Estimated by a model fitted to DFT

rutile SnO2 (space group P42/mnm), Hf_Sn substitution next to a Cu interstitial by ML-HSE06 -> binding energy evaluated at the valence band's top 0.17 eV
alpha-quartz SiO2 (space group P3221), Al substituting for Si paired with a missing Si atom by surrogate HSE06 -> energy gain upon Al_Si(+1) + v_Si(0) → Al_Si–v_Si(+1) 2.44 eV